Learned estimates of DFT results for possibly hypothetical materials

Ru2CuLiBr11 (P-1); ML-HSE06 hybrid DFT; sub-bandgap reflectance: 0.17
ScPb2BiO6 (R3); ML-HSE06 hybrid DFT; sub-bandgap reflectance: 0.17
CaSr2S3 (Immm); ML-HSE06 hybrid DFT; sub-bandgap reflectance: 0.12
SrOHCl (P63mc); ML-r²SCAN and r²SCAN+rVV10; sub-bandgap reflectance: 0.059
RuNb2S6 (Cm); ML-r²SCAN and r²SCAN+rVV10; sub-bandgap reflectance: 0.31
GdAsO3 (P-1); ML-HSE06 hybrid DFT; sub-bandgap reflectance: 0.11
Mn3Sr4O10 (Cmce); ML-HSE06 hybrid DFT; sub-bandgap reflectance: 0.13
Ag12Ge4Cl7F21 (Cm); ML-r2SCAN meta-GGA; sub-bandgap reflectance: 0.07
WMnScNaO6 (P21); ML-r²SCAN+U and HSE06; sub-bandgap reflectance: 0.12
ordered Lu3Si1.5Ge0.5BiO10 (C2/c); ML-HSE06 hybrid DFT; sub-bandgap reflectance: 0.10
Y2Sr3As2N4 (Cmcm); ML-r²SCAN and r²SCAN+rVV10; sub-bandgap reflectance: 0.26
Hf8Y2O19 (P-4m2); ML-HSE06 hybrid DFT; sub-bandgap reflectance: 0.12